ML estimates for possibly hypothetical materials.

AgTi6Si2 (P-62m) | ML-r²SCAN | ħω_p 2.40 eV
Sr2MnPd3Ge4 (P-4m2) | ML-r²SCAN | ħω_p 3.75 eV
tetragonal CaMgCu$_2$Zn (I-4m2) | ML-r²SCAN | ħω_p 6.48 eV
orthorhombic Ta$_6$RuPd$_5$ (Immm) | ML-r²SCAN | ħω_p 5.46 eV
tetragonal FeGaGe$_2$ (P4$_2$/mnm) | ML-r²SCAN | ħω_p 2.58 eV
hexagonal Th$_2$Mg$_3$Bi$_3$ (P6$_3$/mcm) | ML-r²SCAN+rVV10 | ħω_p 2.97 eV
hexagonal ScMg$_2$Zn$_6$ (P6/mmm) | ML-r²SCAN | ħω_p 5.91 eV
orthorhombic Ca$_2$Ir (Pnma) | ML-r²SCAN | r2SCAN plasma frequency 2.62 eV
Ca7Pt2Ga2 (Imm2) | ML-r²SCAN | ħω_p 2.54 eV
monoclinic Sr$_2$Zn$_2$Mg$_3$ (C2/m) | ML-r²SCAN | ħω_p 4.34 eV
triclinic AuIrGa (P1) | ML-r²SCAN | ħω_p 3.88 eV
tetragonal Ba$_4$Dy$_2$Cu$_9$Ge$_4$Pt$_2$ (P4mm) | ML-r²SCAN | ħω_p 3.19 eV
monoclinic HfVIn (Cm) | ML-r²SCAN | ħω_p 1.94 eV
tetragonal Y$_3$Ga$_6$Fe$_3$Ir$_2$Rh$_2$ (I-4m2) | ML-r²SCAN | ħω_p 2.17 eV
tetragonal Sr$_2$Au$_4$Ge$_3$Bi (P-4m2) | ML-r²SCAN | ħω_p 4.41 eV
YCu6Au6 (Immm) | ML-r²SCAN | ħω_p 5.12 eV
tetragonal ZrRhCaGa (I-4m2) | ML-r²SCAN | ħω_p 2.31 eV
LiAlB4 (P6/mmm) | ML-r²SCAN | ħω_p 6.38 eV
monoclinic Cd$_6$Sn$_3$Sb$_2$Te$_{12}$P (P2/m) | ML-r²SCAN+rVV10 | ħω_p 1.98 eV
LiMg2Al5 (P4/mmm) | ML-r²SCAN | ħω_p 8.44 eV
monoclinic Ba$_2$MgPt$_2$Sn$_3$ (Cm) | ML-r²SCAN | ħω_p 3.32 eV
tetragonal Ba$_2$CaTi$_3$Cu$_3$ (P4/mmm) | ML-r²SCAN | ħω_p 2.28 eV
cubic CuAg (Pm-3m) | ML-r²SCAN | ħω_p 9.34 eV
orthorhombic V$_2$Mn$_8$P (Pmm2) | ML-r²SCAN | ħω_p 2.06 eV
rhombohedral Ru$_2$Pd$_3$Au$_3$ (R32) | ML-r²SCAN | ħω_p 3.94 eV
SrLa5ZrNi6Rh5 (Pmn21) | ML-r²SCAN | ħω_p 2.18 eV
MnCo21Al2B6 (Fm-3m) | ML-r²SCAN | ħω_p 2.63 eV
trigonal Sc$_4$Rh$_2$Ag$_3$ (P-3m1) | ML-r²SCAN | ħω_p 3.67 eV
TlFe2Bi3Ir2O16 (Cmmm) | ML-r²SCAN+U | ħω_p 1.13 eV
tetragonal Sn$_6$AuAl (P4/mmm) | ML-r²SCAN | ħω_p 7.80 eV
rhombohedral Ca$_2$AgLa$_6$Ga (R-3m) | ML-r²SCAN | ħω_p 1.90 eV
YCaAu4Zn2 (R-3m) | ML-r²SCAN | ħω_p 5.92 eV